At the ML-r2SCAN shifted to the HSE06 gap level, RaHfO3 (Pm-3m) shows a V-number of 42.2.
According to ML-r2SCAN shifted to the HSE06 gap, DyRbO2 (R-3m, rhombohedral) has a V-number of 42.9.
At the ML-r2SCAN+rVV10 shifted to the HSE06 gap level, BaAgSeBr (R-3m) shows a V-number of 11.3.
At the ML-r2SCAN shifted to the HSE06 gap + SOC level, PaBiK2O6 (Fm-3m, cubic) shows a V-number of 12.8.
At the ML-r2SCAN shifted to the HSE06 gap + SOC level, BiRbGeO4 (P21/m, monoclinic) shows a V-number of 23.3.
According to ML-r2SCAN shifted to the HSE06 gap + SOC, PaSe2F (P3m1) has a V-number of 6.05.
At the ML-r2SCAN with independent particles and HSE06's gap level, Bi6TiO16P2 (C2, monoclinic) shows a V-number of 25.8.
At the ML-r2SCAN+rVV10 shifted to the HSE06 gap level, ZnSc2S4 (Pnma, orthorhombic) shows a V-number of 10.8.
According to ML-r2SCAN+U shifted to the HSE06 gap, SnCo2ZrF14 (P-3, trigonal) has a V-number of 32.6.
At the ML-r2SCAN+rVV10 shifted to the HSE06 gap level, C12H10Cl2As4Pd (C2/c, monoclinic) shows a V-number of 10.9.
At the ML-r2SCAN+rVV10 shifted to the HSE06 gap level, CuBi3Cs12O11 (P1, triclinic) shows a V-number of 14.6.
At the ML-r2SCAN+rVV10 shifted to the HSE06 gap level, Ba4Sn3H2C6F8 (C2/c, monoclinic) shows a V-number of 9.6.
According to ML-r2SCAN+rVV10 shifted to the HSE06 gap, Mg2PBr (Pna21, orthorhombic) has a V-number of 14.4.
According to ML-r2SCAN+rVV10 shifted to the HSE06 gap, C9H14N4S (P-1, triclinic) has a V-number of 20.9.
According to ML-r2SCAN+rVV10 shifted to the HSE06 gap, LiSbH2Cl8 (P-1) has a V-number of 19.7.
At the ML-r2SCAN+U shifted to the HSE06 gap level, W2MnBaO8 (R-3, rhombohedral) shows a V-number of 31.0.
At the ML-r2SCAN+rVV10 shifted to the HSE06 gap level, Ba2OI2 (Ibam, orthorhombic) shows a V-number of 27.5.
According to ML-r2SCAN shifted to the HSE06 gap, PtSr6O5 (C2/m, monoclinic) has a V-number of 11.5.
According to ML-r2SCAN+rVV10 shifted to the HSE06 gap, TlNb3O8 (P21/m) has a V-number of 19.6.
At the ML-r2SCAN+rVV10 shifted to the HSE06 gap level, CaSr2H6O6 (I4122, tetragonal) shows a V-number of 62.3.
According to ML-r2SCAN+rVV10 shifted to the HSE06 gap, C18H26N4FeO4 (P-1) has a V-number of 39.5.
At the ML-r2SCAN+rVV10 shifted to the HSE06 gap level, C10H6O4N4 (Fmmm, orthorhombic) shows a V-number of 10.9.
At the ML-r2SCAN+rVV10 shifted to the HSE06 gap level, MgSrSbBr (R-3m, rhombohedral) shows a V-number of 8.0.
At the ML-r2SCAN shifted to the HSE06 gap level, InAsP2O7 (P-1, triclinic) shows a V-number of 39.6.
At the ML-r2SCAN shifted to the HSE06 gap level, Al16SrBa7O32 (P1, triclinic) shows a V-number of 57.1.
According to ML-r2SCAN shifted to the HSE06 gap + SOC, LaSrRbS2O10 (Cm, monoclinic) has a V-number of 67.
According to ML-r2SCAN+U shifted to the HSE06 gap, Co3HoO6 (C2/m, monoclinic) has a V-number of 23.4.
At the ML-r2SCAN+rVV10 shifted to the HSE06 gap level, Sc3Ca6Si3Sb3N16 (I41/acd, tetragonal) shows a V-number of 19.9.
According to ML-r2SCAN shifted to the HSE06 gap, Rb3Al2P3O12 (Pna21, orthorhombic) has a V-number of 82.
According to ML-r2SCAN+rVV10 shifted to the HSE06 gap, Rb8Cs2PoCl14 (P-3, trigonal) has a V-number of 28.5.
At the ML-r2SCAN shifted to the HSE06 gap level, MoBi2YPO10 (P-1, triclinic) shows a V-number of 25.3.
At the ML-r2SCAN shifted to the HSE06 gap level, GaPbF5 (P212121, orthorhombic) shows a V-number of 49.5.